Values estimated by a neural network (not simulated directly).

We ran ML-r2SCAN on Hf3Nb9CrBAs6C6 in P4mm and found that its interband part of Im ε(ω) at a photon energy of 0.5 eV is 57.
When MoCu4Ge2 in R-3m is calculated with ML-r2SCAN, the interband part of Im ε(ω) at a photon energy of 0.5 eV is 37.5.
When YScCoS2 in I-4m2 is calculated with ML-r2SCAN, the interband part of Im ε(ω) at a photon energy of 0.5 eV is 17.3.
When La12Ag6Au in Im-3 is calculated with ML-r2SCAN, the interband part of Im ε(ω) at a photon energy of 0.5 eV is 93.
We ran ML-r2SCAN on Tb2Fe2I in P63/mmc and found that its interband part of Im ε(ω) at a photon energy of 0.5 eV is 16.5.
We ran ML-r2SCAN on Y2Zn3Sn in Fmmm and found that its interband part of Im ε(ω) at a photon energy of 0.5 eV is 42.3.
We ran ML-r2SCAN on In3N9Pd2 in Immm and found that its interband part of Im ε(ω) at a photon energy of 0.5 eV is 14.4.
We ran ML-r2SCAN on Mg5CuAu6 in Immm and found that its interband part of Im ε(ω) at a photon energy of 0.5 eV is 74.
When CaLa2Ta6P6 in Immm is calculated with ML-r2SCAN, the interband part of Im ε(ω) at a photon energy of 0.5 eV is 33.2.
We ran ML-r2SCAN on MgZrNiZn in F-43m and found that its interband part of Im ε(ω) at a photon energy of 0.5 eV is 64.
We ran ML-r2SCAN on Mg4Ti3Ni5Pd10Au8 in Cmmm and found that its interband part of Im ε(ω) at a photon energy of 0.5 eV is 68.
We ran ML-r2SCAN on HoNiP in P63/mmc and found that its interband part of Im ε(ω) at a photon energy of 0.5 eV is 17.7.
We ran ML-r2SCAN on Ta6Re2N3O9 in Pmmm and found that its interband part of Im ε(ω) at a photon energy of 0.5 eV is 4.9.
When AgAuZnAl in P63/m is calculated with ML-r2SCAN, the interband part of Im ε(ω) at a photon energy of 0.5 eV is 42.7.
We ran ML-r2SCAN on Ta3V3Si26Ru27W7 in I4/mmm and found that its interband part of Im ε(ω) at a photon energy of 0.5 eV is 37.9.
When Mg6ZnCo27Si2 in I4/m is calculated with ML-r2SCAN, the interband part of Im ε(ω) at a photon energy of 0.5 eV is 101.